Machine-learning estimates, not calculations

compound	space group	system	method	remark	result
HfZrO4	Pc	Na substituting for Hf in the first coordination shell of an empty Hf lattice site, an ordered alloy	ML-predicted HSE06	-	Fermi-level-dependent binding energy at mid-gap -1.3 eV
rhombohedral LiTaO3	#161	vanadium hopping between interstitial positions, +1 charge state	ML-predicted hybrid DFT (HSE06)	-	migration barrier 1.94 eV
4H-SiC	-	Cl_C-Cr_i pair	ML-predicted HSE06	shallow levels aren't counted	energy of the +3/+2 transition above the valence band top 1.2 eV
monoclinic ZrO2	-	Te on O's site next to W on Zr's site	ML-predicted HSE06	-	binding energy of the neutral pair 0.7 eV